# Approximate values from a learned model for real and hypothetical materials (not first-principles results)

Crystal	Space group	Theory	Hole mass [m_e]
Bi2Re6Sr10N2O39	#185	ML-DFT-r2SCAN	15.8